Estimated by a model fitted to DFT

Task: estimate the ML-predicted HSE06 result for one Ga atom in place of a host O atom next to the Re_Si substitutional defect in α-quartz SiO2.
Answer: complex binding energy for total charge +4 0.26 eV